Properties predicted by machine learning (not calculations):

At the ML-r²SCAN+D3 level, Sb58Si19S23 glass (remark: a learned potential made the glass) shows a formation energy per atom (ΔE_f) of -0.09 eV/atom.